Neural-network predictions (not calculations)

With ML-PBEsol+U, we obtain for Cs3CrO4 in C2 an infrared intensity I_IR of the strongest IR-active phonon of 1194 km/mol. Calculations on GeScO3 in P21/c, No. 14 with ML-r2SCAN+U and HSE06 yield an infrared intensity I_IR of the strongest IR-active phonon of 743 km/mol. With ML-r2SCAN+U, we obtain for LiInTi3O8 in P3m1, No. 156 an infrared intensity I_IR of the strongest IR-active phonon of 4199 km/mol. With ML-PBEsol+U, we obtain for Mn2P2O7 in C2/m, No. 12 an infrared intensity I_IR of the strongest IR-active phonon of 2068 km/mol. With ML-r2SCAN+U and HSE06, we obtain for MnTmO3 in P63cm an infrared intensity I_IR of the strongest IR-active phonon of 1268 km/mol. Calculations on Gd3MnAlGa4Te13 in P63 with ML-r2SCAN and HSE06 yield an infrared intensity I_IR of the strongest IR-active phonon of 837 km/mol. Calculations on CaLuPO5 in C2/c, No. 15 with ML-r2SCAN+U and HSE06 yield an infrared intensity I_IR of the strongest IR-active phonon of 1167 km/mol. With ML-r2SCAN meta-GGA, we obtain for SrSnN2O8 in C2/c, No. 15 an infrared intensity I_IR of the strongest IR-active phonon of 2059 km/mol. With ML-r2SCAN+U and HSE06, we obtain for BaFe2F7 in P-1, No. 2 an infrared intensity I_IR of the strongest IR-active phonon of 441 km/mol. With ML-r2SCAN meta-GGA, we obtain for BiTaO4 in C2/c, No. 15 an infrared intensity I_IR of the strongest IR-active phonon of 1833 km/mol. With ML-r2SCAN meta-GGA, we obtain for Ca2Zn5Tc8O22F2 in C2/m, No. 12 an infrared intensity I_IR of the strongest IR-active phonon of 5011 km/mol. With ML-r2SCAN meta-GGA, we obtain for Zn2Po3O8 in C2/c, No. 15 an infrared intensity I_IR of the strongest IR-active phonon of 1838 km/mol. Calculations on As2TaWO6 in P21/c, No. 14 with ML-r2SCAN+U and HSE06 yield an infrared intensity I_IR of the strongest IR-active phonon of 1965 km/mol. With ML-r2SCAN meta-GGA, we obtain for Sm2SnO5 in P21/c, No. 14 an infrared intensity I_IR of the strongest IR-active phonon of 775 km/mol. Calculations on Sc2NiGe3MoO10 in C2221 with ML-r2SCAN+U and HSE06 yield an infrared intensity I_IR of the strongest IR-active phonon of 2090 km/mol. With ML-r2SCAN+rVV10 and r2SCAN, we obtain for BaAg2SnO2Se2 in C2, No. 5 an infrared intensity I_IR of the strongest IR-active phonon of 643 km/mol.